Estimates, from a fitted model

Columns: ML-estimated lattice thermal conductivity [W/(m K)]; ML-estimated linear coefficient of thermal expansion [10⁻⁶/K]; ML-estimated shear modulus [GPa]
Y₂In₆NiO₈ | 5.0, 10, 51
MgSnSb2 | 4.89, 5.1, 17.2
Eu₀.₀₅₆₄Sr₀.₈₈₃₆Ru₄As₁₂.₀₈ | 3.91, 10, 68
CoPTe | 14.1, 9, 94
Fe₁₂P₅ | 5.4, 12, 79
Ga₂Yb₃Sr₆Sb₉ | 0.77, 15, 22.1
Ca3.5Nd0.5Bi3 | 1.25, 17, 23.6
PbBi₄Sc₄Se₁₃ | 0.87, 13, 23.5
CuIn₀.₉₁Al₀.₀₉Te₂ (I4̄2d) | 3.94, 9, 20.2
Tm₂Te₃ (P2₁/m) | 1.73, 12, 23.5
TeIrGe | 10.2, 8, 85
Sb₁.₉₇As₀.₀₃IrTe | 2.63, 10, 41.5
Eu5Al2Sb6 | 1.15, 14, 24.0
Ba0.83Sn0.17S | 1.16, 15, 24.4
As8Pt11 | 2.54, 10, 39.5
TaBiCuO (P4/nmm) | 2.70, 12, 30.7
Ta₀.₇₇₇₆Nb₀.₀₃₂₄CoSb | 2.95, 9, 73
Ga2Hg9N8 | 1.86, 15, 28.4
Ge₂PdNi | 3.39, 14, 55
Ru₀.₀₁₇Nb₀.₈₃₃CoSb | 4.04, 9, 73
BInSc | 12.5, 11, 66
Na₂PPt | 1.86, 27, 21.0
FeP₂Te (Im3̄) | 10.8, 10, 74
Si₂In₅P₃ | 7.8, 8, 30.9